ML estimates for possibly hypothetical materials

When a Fm-3m Cu (110)/Pnnm Ti$_2$Se (010) junction is calculated with ML-r²SCAN+rVV10 (remark: this method failed a lab check), the separation work is 2.86 J/m2.